Estimated by a model fitted to DFT

hexagonal MgTe (11-20)/cubic GaP (100) by surrogate r2SCAN+rVV10 → W_sep 0.97 J/m2
hexagonal BaAg5 (10-10)/wolframite-type ZnWO4 (110) by surrogate r2SCAN+rVV10 (remark: this method failed a lab check: work of separation) → W_sep 1.75 J/m2
Pnma LaInO3(001) on Pa-3 PtP2(110) by surrogate r2SCAN+rVV10 → W_sep 1.63 J/m2
Fm-3m LaH2(111) on P4/n SrBr2(100) by surrogate r2SCAN+rVV10 (remark: this method failed a lab check: work of separation) → W_sep 0.71 J/m2
orthorhombic ZrPtGe (100)/tetragonal BaO2 (001) by surrogate r2SCAN+rVV10 (remark: this method failed a lab check: work of separation) → W_sep 6.9 J/m2
tetragonal TiAl3 (001)/WC-type ZrTe (10-10) by surrogate r2SCAN+rVV10 → W_sep 1.92 J/m2
tetragonal Pt2Si (112)/tetragonal AgAlSe2 (101) by surrogate r2SCAN+rVV10 (remark: this method failed a lab check: work of separation) → W_sep 1.25 J/m2
cubic ScAl3 (100)/orthorhombic SrHfO3 (101) by surrogate r2SCAN+rVV10 (remark: this method failed a lab check: work of separation) → W_sep 1.8 J/m2
Be (0001) bonded to Nb2C (01−12) by surrogate r2SCAN+rVV10 (remark: this method has passed no lab check, and failed one on pairs that react) → W_sep 3.2 J/m2
TiN(001) on Si3N4(10−10) (α-silicon nitride structure) by surrogate r2SCAN+rVV10 (remark: this method failed its lab check) → W_sep 1.67 J/m2
Fm-3m KCl(100) on I-4 BPO4(100) by surrogate r2SCAN+rVV10 → W_sep 0.19 J/m2
I4/m Zr5Te4(100) on Pna21 CdP2(100) by surrogate r2SCAN+rVV10 (remark: this method failed a lab check: work of separation) → W_sep 0.44 J/m2
cubic SrTl (100)/cubic CaSe (100) by surrogate r2SCAN+rVV10 (remark: this method failed a lab check: work of separation) → W_sep 0.81 J/m2
monoclinic Ir4Si5 (001)/orthorhombic Na2PtO2 (011) by surrogate r2SCAN+rVV10 (remark: this method failed a lab check: work of separation) → W_sep 1.34 J/m2
tetragonal CuAu (110)/low-pressure Mg3BN3 (10-10) by surrogate r2SCAN+rVV10 (remark: this method failed a lab check: work of separation) → W_sep 1.47 J/m2
P63/mcm Zr5Al3C(0001) on Fddd TiGe2(001) by surrogate r2SCAN+rVV10 → W_sep 3.2 J/m2
Hf (0001) bonded to Sr-terminated SrZrO3 (010) by surrogate r2SCAN+rVV10 (remark: this method failed a lab check: a work of adhesion's change between two substrates) → W_sep 1.33 J/m2
orthorhombic BaPd (010)/orthorhombic SiS2 (010) by surrogate r2SCAN+rVV10 (remark: this method failed a lab check: work of separation) → W_sep 0.33 J/m2
orthorhombic Zr2Se (010)/trigonal Ge2Sb2Te5 (0001) by surrogate r2SCAN+rVV10 (remark: this method failed a lab check: work of separation) → W_sep 1.9 J/m2
NiAl (110) bonded to corundum-type Al2O3 (01−12) by surrogate r2SCAN+rVV10 (remark: this method failed a lab check: a work of adhesion's change between two substrates) → W_sep 1.19 J/m2
Fm-3m Xe(100) on Fd-3m C(111) by surrogate r2SCAN+rVV10 → W_sep 0.38 J/m2
L12 PaIr3 (100)/NaCl-type KH (100) by surrogate r2SCAN+rVV10 (remark: this method failed a lab check: work of separation) → W_sep 1.9 J/m2
tetragonal Mo5Si3 (110)/orthorhombic FeAl6 (111) by surrogate r2SCAN+rVV10 → W_sep 3.39 J/m2
cubic TiRu (111)/cubic RhSi (111) by surrogate r2SCAN+rVV10 → W_sep 4.77 J/m2
body-centered cubic V (100)/cubic Fe3O4 (100) by surrogate r2SCAN+rVV10 → W_sep 4.34 J/m2
Pnma SrRuO3(010) on P63/mmc PdTe(10-10) by surrogate r2SCAN+rVV10 → W_sep 0.98 J/m2
tetragonal Ba2Nb5O9 (001)/tetragonal Zn3P2 (001) by surrogate r2SCAN+rVV10 (remark: this method failed a lab check: work of separation) → W_sep 0.9 J/m2
CsCl-type ErMg (111)/face-centered cubic Ni (111) by surrogate r2SCAN+rVV10 → W_sep 3.32 J/m2
cubic Si (100)/orthorhombic YCuS2 (101) by surrogate r2SCAN+rVV10 → W_sep 1.49 J/m2
hexagonal InN (11-20)/tetragonal ZnGeAs2 (101) by surrogate r2SCAN+rVV10 → W_sep 1.28 J/m2
CsCl-type VTc (110)/orthorhombic ThS2 (100) by surrogate r2SCAN+rVV10 (remark: this method failed a lab check: work of separation) → W_sep 2.2 J/m2
NaCl-type LaBi (100)/tetragonal Ba3SiO5 (001) by surrogate r2SCAN+rVV10 (remark: this method failed a lab check: work of separation) → W_sep 0.73 J/m2